Estimated by a model fitted to DFT

estimated DFT-HSE06 gives a selenium atom occupying a carbon lattice site adjacent to an arsenic atom occupying a silicon lattice site (Se_C–As_Si) in 4H-SiC an E_bind (neutral pair from neutral constituents, isolated defects minus complex) of 0.8 eV.